Estimates, from a fitted model

# ML-estimated P-wave velocity [km/s]; ML-estimated Young's modulus [GPa]; ML-estimated bulk modulus [GPa]
AlGeTe3 is 3.00 40.8 34.0
RbCd (C2/m) is 2.08 9.7 8.7
Ti2AlC0.43N0.57 is 8.8 289 159
C2 Si1 Zr3 is 7.5 298 174
Fe4 Sn1 is 4.89 147 123
Nb1 Ta2 is 4.37 152 193
Ba0.79Sr0.21Te2 is 3.18 44.7 32.4
Ag3Bi7Se8S6Pb2 is 3.03 48.8 46.9
magnesium chloride diammoniate is 4.86 34.6 23.1
Ca1 Mg4 Se1 Te4 is 3.91 42.8 40.0
LuCo0.05Ni0.95Sb is 4.48 152 107
Ba0.92Ni4Sb4.1Nb7.9 is 5.1 166 135
As3 F1 O4 is 3.20 31.9 17.5
P3 V5 is 7.5 277 191
Er1 Na1 Te4 (P4/nbm, #125) is 2.98 42.0 32.4
Mn5 Si1 is 5.7 195 122
BaCaSrAs2 is 3.88 52 34.4
Ti0.06Hf0.94 is 3.71 137 109
Al6Cl24Eu3I3Tl is 2.79 16.8 13.5
I9 Ni3 Sc1 is 2.48 25.8 16.6
Si1 Zr3 is 5.6 166 115
Se1 V1 Zr1 is 5.4 176 113
C1 Pb1 Ta2 is 4.15 179 175
Cr3 Si7 is 8.8 354 169